Machine-learning estimates, not calculations

{"compound": "RuGe(110) deposited on KYS2(10-14)", "method": "ML-predicted r2SCAN+rVV10", "work of separation per unit area [J/m^2]": 0.8}
{"compound": "magnesium(0001) on top of fluorite-structured strontium fluoride (110)", "method": "ML-predicted r2SCAN+rVV10", "remark": "this method failed a lab check: a work of adhesion's change between two substrates", "interface separation energy [J/m^2]": 0.41}
{"compound": "iron palladium (101) deposited on ditungsten carbide (101)", "method": "ML-predicted r2SCAN+rVV10", "work of separation per unit area [J/m^2]": 3.83}
{"compound": "barium triselenide (100) deposited on potassium lanthanum sulfide (10-11)", "method": "ML-predicted r2SCAN+rVV10", "work of separation per unit area [J/m^2]": 0.8}